# A fitted model's guesses for real and hypothetical materials

* Mg₀.₇₅Cd₀.₂₅Se/Al₀.₄₃₇₅Ga₀.₅₆₂₅As₀.₃₁₂₅Sb₀.₆₈₇₅, pseudomorphic on GaSb(001): ML-HSE06 + SOC (remark: this method failed a lab check) hole barrier from the first layer into the second -1.8 eV
* CdSe0.125Te0.875/CdTe on InSb(110): ML-HSE06 + SOC (remark: this method failed a lab check) hole barrier from the first layer into the second 0.0 eV
* AlSb/Hg₀.₀₆₂₅Zn₀.₈₁₂₅Cd₀.₁₂₅Te, pseudomorphic on InAs(001): ML-HSE06 + SOC (remark: this method failed a lab check) hole barrier from the first layer into the second 0.3 eV
* Ga₀.₅₆₂₅Al₀.₄₃₇₅As/Ga₀.₇₅Al₀.₂₅As, pseudomorphic on AlAs(110): ML-HSE06 + SOC (remark: this method failed a lab check) hole barrier from the first layer into the second -0.1 eV
* Ga0.5Al0.5P/Al0.875Ga0.125As on In0.25Ga0.75P(001): ML-HSE06 + SOC (remark: this method failed a lab check) hole barrier from the first layer into the second -0.3 eV
* Ga₀.₅Al₀.₅As/Ge₀.₅₃₁₂₅Si₀.₄₆₈₇₅, pseudomorphic on GaAs(001): ML-HSE06 + SOC (remark: this method failed a lab check) hole barrier from the first layer into the second -0.5 eV
* In₀.₆₈₇₅Al₀.₃₁₂₅As₀.₀₆₂₅Sb₀.₉₃₇₅/Al₀.₄₃₇₅In₀.₅₆₂₅Sb, pseudomorphic on CdTe(001): ML-HSE06 + SOC (remark: this method failed a lab check) hole barrier from the first layer into the second 0.0 eV
* Ga₀.₆₈₇₅In₀.₃₁₂₅As/ZnTe, pseudomorphic on InP(001): ML-HSE06 + SOC (remark: this method failed a lab check) hole barrier from the first layer into the second 0.0 eV